Estimates for ideal, clean interfaces

We ran ML-r2SCAN+rVV10 on Cu(111) on a Sr-terminated orthorhombic perovskite-type SrZrO3(010) substrate (remark: this method failed a lab check: a work of adhesion's change between two substrates) and found that its ideal work of separation is 1.17 J m⁻². When TiRe(100) on an Ag3PS4(100) substrate is calculated with ML-r2SCAN+rVV10 (remark: this method failed a lab check: work of separation), the ideal work of separation is 3.34 J m⁻². When TaRu(110) on a V2AlC(0001) substrate is calculated with ML-r2SCAN+rVV10, the ideal work of separation is 5.28 J m⁻². We ran ML-r2SCAN+rVV10 on Pm-3m TiTc(100) on Im-3m Cs(110) and found that its ideal work of separation is 0.95 J m⁻². When Fd-3m Ge(100) on Fm-3m TbN(100) is calculated with ML-r2SCAN+rVV10, the ideal work of separation is 1.18 J m⁻². We ran ML-r2SCAN+rVV10 on P63/mmc Ho(10-10) on P4mm PbTiO3(100) (remark: this method failed a lab check: work of separation) and found that its ideal work of separation is 2.83 J m⁻². When Co2MnGa(110) on a PdTe(10-10) substrate is calculated with ML-r2SCAN+rVV10, the ideal work of separation is 2.26 J m⁻². We ran ML-r2SCAN+rVV10 on Fm-3m CeO2(110) on P21/m In6S7(101) and found that its ideal work of separation is 0.64 J m⁻².